CsKLiBi in P-3m1 was studied in ML-HSE, where its predicted smallest valence-to-conduction band separation at the same k-point equals 0.86 eV.
Cd2Ge2AsP3 in P2221 was studied in ML-r²SCAN, where its predicted smallest valence-to-conduction band separation at the same k-point equals 0.92 eV.
Within ML-r²SCAN+U+rVV10, V₂TlCsBr₈ in R3̄, #148 is found to have a predicted smallest valence-to-conduction band separation at the same k-point of 1.62 eV.
LiHTeO₄ in P2₁2₁2₁, #19 was studied in ML-HSE, where its predicted smallest valence-to-conduction band separation at the same k-point equals 4.80 eV.
Within ML-r²SCAN+rVV10, SnCaI₄ in C2/m, #12 is found to have a predicted smallest valence-to-conduction band separation at the same k-point of 2.52 eV.
Ti₆Sn₇NdO₂₄ in P1, #1 was studied in ML-r²SCAN (remark: 4f levels left out), where its predicted smallest valence-to-conduction band separation at the same k-point equals 1.55 eV.
Within ML-r²SCAN, OsNaO₄ in I4₁/a, #88 is found to have a predicted smallest valence-to-conduction band separation at the same k-point of 0.56 eV.
AlBiMg₂O₅ in R3m, #160 was studied in ML-r²SCAN, where its predicted smallest valence-to-conduction band separation at the same k-point equals 2.66 eV.